Surrogate-model predictions

crystal; space group; system; method; result
zinc-blende BAs; -; complex of a Cl atom occupying an As site and Si substituting for B; ML-estimated HSE06; binding energy (positive if they attract) (Cl_As(+1) + Si_B(+1) → Cl_As–Si_B(+2)) -0.22 eV
β-Si3N4; P63/m; Zr-on-Si substitution and C occupying one N site side by side; ML-HSE06; E_B (neutral) -0.44 eV
HfO2; Pca21; interstitial F next to interstitial vanadium (V, which isn't a vacancy); ML-HSE06 hybrid DFT; binding energy of the complex for F_{i} (q = -1) + vanadium_{i} (q = +2) ⇌ (F_{i}–vanadium_{i}) (q = +1) (positive = bound) 0.64 eV
h-BN; P63/mmc; nearest-neighbour configuration of the F_N substitutional defect and the P-on-B substitution; ML-predicted HSE06; binding energy (positive if they attract) (F_N(0) + P_B(+1) → F_N–P_B(+1)) 3.02 eV
germanium; -; P substituting for Ge paired with Zn in place of one Ge atom; surrogate HSE06; binding energy of the pair in charge state -1 0.9 eV
rutile SnO2; -; N_O-W_Sn pair; ML-estimated HSE06; binding energy of the pair in charge state +1 1.51 eV
wurtzite AlN; -; C on N's site next to Zn on Al's site; ML-predicted HSE06; reaction energy gain for C_N(+4) + Zn_Al(0) → C_N–Zn_Al(+4) 3.58 eV
diamond cubic Si; -; nearest-neighbor pair of interstitial cobalt and phosphorus in place of one silicon atom; ML-predicted HSE06; reaction energy gain for P_Si(+1) + Co_i(+1) → P_Si–Co_i(+2) -0.53 eV
wurtzite GaN; -; C_Ga-W_Ga complex; estimated HSE06; energy gain upon C_Ga(+1) + W_Ga(0) → C_Ga–W_Ga(+1) 0.78 eV
bixbyite In2O3; Ia-3; Ca on In's site next to Cl on O's site; surrogate HSE06; binding energy associated with Ca_In(0) + Cl_O(+1) → Ca_In–Cl_O(+1) 0.32 eV
bulk 2H-WSe2; -; complex of carbon at a selenium site and an oxygen atom occupying a selenium site; ML-predicted HSE06; defect-pair binding energy for C_Se(-2) + O_Se(0) → C_Se–O_Se(-2) 0.01 eV
HfZrO4; Pc; complex of Mg occupying one Hf site and a single Zr vacancy at nearest-neighbour separation, an ordered alloy; ML-estimated HSE06; reaction energy gain for Mg_Hf(-2) + v_Zr(-2) → Mg_Hf–v_Zr(-4) -0.02 eV
alpha-SnO; -; P on Sn's site next to Y on Sn's site; ML-estimated HSE06; binding energy with the Fermi level at mid-gap 0.25 eV
θ-Al2O3; -; C on O's site next to Cl on O's site; ML-HSE06; complex binding energy with E_F at the conduction band's bottom 1.53 eV
bulk 2H-WS2; -; Se_S-Si_S complex; ML-predicted HSE06; charge-conserving binding energy for Se_S(0) + Si_S(-2) → Se_S–Si_S(-2) -0.02 eV
diamond; -; Si_C-Be_i complex; ML-estimated HSE06; binding energy evaluated at the conduction band's bottom 0.08 eV
CuAu-I ordered InGaAs2; -; Lu on In's site next to a vacancy of As, an ordered alloy; surrogate HSE06; binding energy of the pair in charge state +1 0.18 eV
InGaZnO4; P2/m; K_i-Mn_i complex, an ordered alloy; ML-estimated HSE06; binding energy at E_F = mid-gap -0.59 eV
wurtzite ZnO; P63mc; Mn substituting for Zn with the Te_O substitutional defect as its nearest neighbour; ML-estimated HSE06; fixed-charge binding energy (q = 0) 0.36 eV
zircon, ZrSiO4; -; Ba on Si's site next to Sc on Zr's site; surrogate HSE06; fixed-charge binding energy for Ba_Si(+1) + Sc_Zr(-1) → Ba_Si–Sc_Zr(0) 0.85 eV
α-quartz SiO2; P3221; Br on O's site next to C on Si's site; estimated HSE06; binding energy (positive if they attract) (between neutral defects) 1.66 eV
rhombohedral LaAlO3; -; nearest-neighbor pair of a H interstitial and C substituting for O; surrogate HSE06; Fermi-level-dependent binding energy at the conduction band's bottom 0.03 eV
rutile GeO2; P42/mnm; P on Ge's site next to Sb on Ge's site; surrogate HSE06; binding energy (positive if they attract) (P_Ge(+1) + Sb_Ge(+1) → P_Ge–Sb_Ge(+2)) -0.25 eV
beta-Ga2O3; C2/m; 1NN complex of Ag occupying one Ga site with Hf substituting for Ga; ML-estimated HSE06; neutral-state association energy 3.24 eV